According to ML-r2SCAN meta-GGA, crystalline Mo3HfC4 on amorphous ZrO2 (remark: a learned potential made the glass; this method failed a lab check) has an effective work function of 4.10 eV.